Estimated by a model fitted to DFT

ML-estimated HSE06 predicts that N occupying one O site as a nearest neighbour of Te at a site normally held by O in orthorhombic Si2N2O (remark: shallow levels aren't counted) has a depth of the -1/-3 level below the CBM of 0.28 eV.